Output of a DFT surrogate (not simulated directly):

PtSe (R$\bar{3}$m), neutral Pt vacancy (VPt), platinum-rich environment / ML-r2SCAN+rVV10 / formation enthalpy: 1.8 eV
NiFeSe4 (P21/c), neutral Se vacancy, Se-rich / ML-r2SCAN+rVV10 / formation enthalpy: 2.0 eV
ScWSi (P2$_{1}$/m), neutral Sc vacancy (VSc), scandium-rich environment / ML-r2SCAN / formation enthalpy: 3.5 eV
SnGaRh$_{2}$ (P4/mmm), neutral Ga vacancy (VGa), gallium-rich environment / ML-r2SCAN / formation enthalpy: 0.3 eV
lithium trisulfide (C2/m), neutral Li vacancy (VLi), lithium-rich environment / ML-r2SCAN+rVV10 / formation enthalpy: 3.3 eV
AgK$_{2}$P (P6$_{3}$/mmc), neutral Ag vacancy (VAg), silver-rich environment / ML-r2SCAN / formation enthalpy: 0.8 eV
YNaAs$_{2}$O$_{7}$ (C2), neutral Y vacancy (VY), yttrium-rich environment / ML-r2SCAN / formation enthalpy: 15.7 eV
FeLaSi$_{2}$ (Cmcm), neutral La vacancy (VLa), lanthanum-rich environment / ML-r2SCAN / formation enthalpy: 4.5 eV
AuZn2AlTe4 (I-4), neutral Au vacancy, Au-rich / ML-r2SCAN+rVV10 / formation enthalpy: 0.3 eV
GaRuYSb$_{3}$ (P4/nmm), neutral Ga vacancy (VGa), gallium-rich environment / ML-r2SCAN+rVV10 / formation enthalpy: 0.4 eV
PtSiSb (P2$_{1}$/c), neutral Pt vacancy (VPt), platinum-rich environment / ML-r2SCAN / formation enthalpy: 4.2 eV
Ta$_{3}$IrLa$_{2}$O$_{12}$ (P2$_{1}$), neutral La vacancy (VLa), lanthanum-rich environment / ML-r2SCAN / formation enthalpy: 8.7 eV
Cu2MoO3 (Cm), neutral Cu vacancy, Cu-rich / ML-r2SCAN+U / formation enthalpy: 0.4 eV
Cu$_{2}$SrGeTe$_{4}$ (Ama2), neutral Te vacancy (VTe), tellurium-rich environment / ML-r2SCAN / formation enthalpy: 1.5 eV
Tl$_{2}$LiNaSe$_{2}$S$_{2}$ (R$\bar{3}$m), neutral Tl vacancy (VTl), thallium-rich environment / ML-r2SCAN+rVV10 / formation enthalpy: 2.2 eV
BeHgSiO$_{4}$ (I$\bar{4}$), neutral O vacancy (VO), oxygen-rich environment / ML-r2SCAN+rVV10 / formation enthalpy: 3.9 eV